Values estimated by a neural network for real and hypothetical materials.

ML-r²SCAN+rVV10 gives tetragonal Ta2Se in P4/nmm, tetragonal (remark: without LO-TO splitting) a highest Γ-point phonon frequency of 214 1/cm. ML-r2SCAN predicts that triclinic Ag2Cr3TaS8 in P1, triclinic (at 300 K) has a lattice thermal conductivity κ_pure of isotopically pure material of 2.13 W/m·K. ML-r2SCAN predicts that amorphous 31.6Al2O3·34.2SiO2·34.2MgO (remark: a learned potential made the glass) has a predicted band gap including tail states of 4.13 eV. ML-r²SCAN+rVV10 gives hexagonal KMgCl3 in P63/mmc, hexagonal (at 300 K) a lattice thermal conductivity κ_pure of isotopically pure material of 1.24 W/m·K. an ML model of a dielectric-dependent hybrid + SOC predicts that the interface of CaSnO3 with NaSbO3, strained to NaNbO3 (001) (remark: this method failed a lab check) has a VBO (CaSnO3 relative to NaSbO3) of 0.17 eV. ML-r2SCAN predicts that monoclinic Ge3MoN3 in C2/c, monoclinic has a bulk resistivity at room temperature of 39.3 micro-ohm cm. ML-r²SCAN+rVV10 with HSE06 band edges gives the Cmcm TiSi2(010)/I-42d CuInTe2(110) contact, fit 2 (remark: this method failed a lab check) an n-type barrier height of 0.39 eV. ML-PBEsol+U predicts that Y3AlThGe3O14 in Pnma has a low-frequency dielectric constant of 15.9. ML-r²SCAN+rVV10 gives the (0001) surface plane of trigonal Ba3N2 in P-3m1, trigonal a surface energy γ of 0.25 J/m². ML-r2SCAN predicts that trigonal KTi2SbO6 in P-3, trigonal has a high-frequency dielectric constant of 3.91. ML-r²SCAN+rVV10 gives orthorhombic Ca5MgTl2PCl11 in Pnma, orthorhombic (remark: without LO-TO splitting) a highest Γ-point phonon frequency of 368 1/cm. ML-r²SCAN+rVV10 with HSE06 band edges predicts that monolayer MoTe2 on TaS2 (remark: this method failed a lab check) has an n-type barrier height of 1.43 eV. ML-PBEsol+U gives trigonal CsNa2Mn2AgCl10 in P3m1, trigonal (remark: without LO-TO splitting) a highest Γ-point phonon frequency of 319 1/cm. ML-r2SCAN gives V3Pt/BP(001) a specific interface energy γi of 1.48 J/m². ML-r²SCAN+rVV10 predicts that F-43m AlAs(110) on a Pnma SrGd2O4(001) substrate (remark: this method failed a lab check) has an ideal work of separation of 1.20 J/m². ML-r²SCAN+rVV10 with HSE06 band edges predicts that the Pb(001)–KBr(001) interface has an n-type barrier height of 2.53 eV. ML-r2SCAN gives the (10-11) surface of Mg3Pt4Au9 in P63/mmc a surface energy γ of 1.24 J/m². ML-RPBE predicts that the (001) surface plane of monoclinic VPt4 in P2/m, monoclinic has a DFT-RPBE adsorption energy E_ads of H of -0.27 eV. ML-r²SCAN+rVV10 gives hexagonal MoAl2O4 in P-6m2, hexagonal a predicted bandgap energy of 0.95 eV. ML-r2SCAN gives the (010) surface plane of orthorhombic TlCuHfSeS2 in Cmcm, orthorhombic an IP of 3.95 eV. ML-HSE06 + SOC predicts that the interface of In0.25Al0.25Ga0.5As with InxGa1−xAs (x = 0.3125), strained to InAs (001) (remark: this method failed a lab check) has a CBO (In0.3125Ga0.6875As relative to In0.25Al0.25Ga0.5As) of -0.30 eV. ML-r²SCAN with hybrid band edges gives amorphous Sn0.8Ga0.2O1.9/4H-SiC (remark: a learned potential made the glass; this method failed a lab check) a CBO (Sn0.8Ga0.2O1.9 relative to 4H-SiC) of -1.85 eV. ML-r²SCAN+rVV10 predicts that tetragonal ordered Mg3Sb1.5P0.5 in P42/nmc, tetragonal has a lattice contribution to the thermal conductivity at 300 K (directional average, single isotope per element, r2SCAN + BTE) of 2.32 W/m·K. ML-r2SCAN gives orthorhombic CdGa3SiSb5 in C2221, orthorhombic an elastic shear modulus of 30.8 GPa.